Values estimated by a neural network for possibly hypothetical materials:

Compound, Symmetry, System, Functional, Result
Tb4Cu3Ni16Ir, Cmmm, -, ML-DFT-r2SCAN, enthalpy of formation -0.3 eV atom⁻¹
MgWN2, P63/mmc, -, ML-DFT-r2SCAN, electron effective mass m* 0.6 m_0
Sr(OCN)2(111) surface, C2/c, from the bulk band edges, ML-DFT-HSE06, valence band maximum below the vacuum level 7.2 eV
monolayer phosphorene in contact with NbSe2, -, -, ML-r2SCAN+rVV10, unrelaxed interfacial cleavage energy 0.3 J m⁻²